formula, symmetry, method, predicted minimum direct band gap [eV]
Mg3As3Nb3O11, P3m1, ML-HSE06, 1.82